ML-r2SCAN predicts that Cs12Na4Hf8Te3O21 [Ima2] has a me* of 0.7 m₀.
ML-r2SCAN gives RbCuAg2S3 [P21/c] a me* of 0.8 m₀.